Machine-learning estimates, not calculations

surrogate r2SCAN+rVV10 predicts that Pm-3m NbIr3(111) on P63/mmc Ti2AlC(0001) has an ideal work of separation of 5.59 J/m^2.
surrogate r2SCAN+rVV10 predicts that MgCu2-type HfMo$_2$(110) with a tetragonal tin(110) overlayer has an ideal work of separation of 3.27 J/m^2.
surrogate r2SCAN+rVV10 gives cubic sodium chloride (110) with a tetragonal FeNi(001) overlayer (remark: this method failed a lab check: work of separation) an ideal work of separation of 0.51 J/m^2.
surrogate r2SCAN+rVV10 predicts that tetragonal iron platinum (101) with a Fe2P-type palladium silicide (11$\bar{2}$1) overlayer has an ideal work of separation of 3.38 J/m^2.
surrogate r2SCAN+rVV10 predicts that cubic MgAu(111) with a hexagonal Ti$_2$AlC(0001) overlayer has an ideal work of separation of 3.26 J/m^2.
surrogate r2SCAN+rVV10 predicts that hexagonal beryllium oxide (10$\bar{1}$0) with an orthorhombic ruthenium diarsenide (010) overlayer has an ideal work of separation of 0.4 J/m^2.
surrogate r2SCAN+rVV10 predicts that face-centered cubic rhodium(111) with a hexagonal Pt$_2$Si$_3$(10$\bar{1}$0) overlayer has an ideal work of separation of 3.72 J/m^2.
surrogate r2SCAN+rVV10 gives cubic LaPd$_3$(110) with an orthorhombic Y$_4$C$_5$(010) overlayer an ideal work of separation of 2.79 J/m^2.
surrogate r2SCAN+rVV10 gives Pm-3m TiIr3(110) on Immm Ti3B4(001) an ideal work of separation of 4.87 J/m^2.
surrogate r2SCAN+rVV10 gives matlockite-type barium hydride chloride (101) with a hexagonal magnesium(0001) overlayer (remark: this method failed a lab check: work of separation) an ideal work of separation of 0.35 J/m^2.
surrogate r2SCAN+rVV10 gives monoclinic alumina(100) with a tetragonal magnesium silicon arsenide (001) overlayer an ideal work of separation of 0.6 J/m^2.
surrogate r2SCAN+rVV10 predicts that trigonal Ni$_2$In$_3$(01$\bar{1}$1) with a hexagonal hafnium(0001) overlayer has an ideal work of separation of 3.07 J/m^2.
surrogate r2SCAN+rVV10 predicts that tetragonal copper indium sulfide (110) with a cubic AuZn(100) overlayer (remark: this method failed a lab check: work of separation) has an ideal work of separation of 1.32 J/m^2.
surrogate r2SCAN+rVV10 predicts that Fm-3m YSb(100) on I4/mcm KN3(001) (remark: this method failed a lab check: work of separation) has an ideal work of separation of 0.58 J/m^2.
surrogate r2SCAN+rVV10 gives rhombohedral LiPb(01$\bar{1}$2) with a body-centered cubic tantalum(110) overlayer an ideal work of separation of 2.14 J/m^2.
surrogate r2SCAN+rVV10 gives Ba(110) on CoSi(001) (FeSi structure) (remark: this method has passed no lab check, and failed one on pairs that react) an ideal work of separation of 2.18 J/m^2.
surrogate r2SCAN+rVV10 gives rhombohedral indium fluoride (0001) with a trigonal silicon ditelluride (0001) overlayer (remark: this method failed a lab check: work of separation) an ideal work of separation of 0.11 J/m^2.
surrogate r2SCAN+rVV10 predicts that hexagonal hafnium(0001) with an AlB2-type ytterbium disilicide (10$\bar{1}$1) overlayer has an ideal work of separation of 3.23 J/m^2.
surrogate r2SCAN+rVV10 gives D0a Cu$_3$Al(001) with a body-centered cubic vanadium(110) overlayer an ideal work of separation of 3.82 J/m^2.
surrogate r2SCAN+rVV10 gives cubic cesium auride (100) with a hexagonal close-packed osmium(10$\bar{1}$0) overlayer (remark: this method failed a lab check: work of separation) an ideal work of separation of 1.56 J/m^2.
surrogate r2SCAN+rVV10 predicts that body-centered cubic tantalum(100) with a W5Si3-type pentavanadium trisilicide (100) overlayer has an ideal work of separation of 5.76 J/m^2.
surrogate r2SCAN+rVV10 gives tetragonal cadmium tin arsenide (110) with a pyrite-type palladium diarsenide (110) overlayer (remark: this method failed a lab check: work of separation) an ideal work of separation of 1.22 J/m^2.
surrogate r2SCAN+rVV10 gives face-centered cubic rhodium(111) with a cubic Laves phase MgCu$_2$(100) overlayer an ideal work of separation of 3.56 J/m^2.
surrogate r2SCAN+rVV10 predicts that cubic rubidium oxide (111) with a hexagonal titanium diboride (0001) overlayer (remark: this method failed a lab check: work of separation) has an ideal work of separation of 0.77 J/m^2.